The numbers that follow are not calculations or measurements: all are machine-learned estimates of what the specified method would give. Some random noise has been added.

Modelling the 1NN complex of Te substituting for Ge with Al on the Ge sublattice in Ge (Fd-3m) with ML-predicted HSE06, one finds that the binding energy (separated minus paired, all defects neutral) is 1.8 eV.
For the defect in Ge made by adding an interstitial Mo atom to a vacancy decorated with one Te on adjacent substitutional sites, we find the ML-predicted HSE06 attachment energy (one extra neutral interstitial joining a neutral cluster, positive if bound) to be 2.6 eV.
Density functional theory with ML-predicted HSE06 puts the interstitial trapping energy (energy before capture minus energy after, neutral charge states throughout) for the defect in germanium made by adding H at an interstitial site to a vacancy decorated with three In on adjacent substitutional sites at about 2.15 eV.
The ML-predicted HSE06 trap binding energy (last interstitial only, all species neutral, positive if trapped) for the F interstitial held at the dopant-decorated vacancy Te2V in germanium is 1.79 eV.
Density functional theory with ML-predicted HSE06 puts the neutral-state binding energy for As on the Ge sublattice in the first coordination shell of the Y_Ge substitutional defect in SiGe (F-43m) at 1.5 eV.
According to ML-predicted HSE06, the neutral-interstitial binding energy for interstitial H attached to a vacant site bordered by four In in substitutional positions in Ge equals 1.4 eV.
The ML-predicted HSE06 functional places the defect-pair binding energy for substitutional F paired with a single Si atom replacing Ge at nearest-neighbour distance in Ge (remark: all defects neutral) at 0.6 eV.
